Ga₃Mg₆Sr₂ (space group #189) was studied in ML-DFT (r2SCAN), where its resistivity–mean free path product along the best axis equals 13 ×10⁻¹⁶ Ω m². Within ML-r²SCAN+U shifted to the HSE06 gap, CsMnO₄Tl₂ (space group #121) is found to have a birefringence (λ = 589 nm) of 0.17.